Estimates for ideal, clean interfaces

formula & method & remark & ideal work of separation (W$_{sep}$) [J/m2] \\
\hline
Hf$_{3}$Te$_{2}$(001)/4H SiC(10-10) interface & surrogate r2SCAN+rVV10 & this method failed a lab check: work of separation & 0.48 \\
CuAl(10-1)/AgCl(100) interface & surrogate r2SCAN+rVV10 & this method failed a lab check: work of separation & 1.5 \\
LaGa$_{2}$(10-12)/tetragonal PbTiO$_{3}$(210) interface & surrogate r2SCAN+rVV10 & this method failed a lab check: work of separation & 2.87 \\
NbSi$_{2}$(0001)/CaAg(010) interface & surrogate r2SCAN+rVV10 & - & 1.81 \\